Crystal	Space group	Theory	Total infrared absorption intensity [km/mol]
LiMgFePo<sub>2</sub>Se	P2<sub>1</sub>/m	ML-r²SCAN and HSE06	1291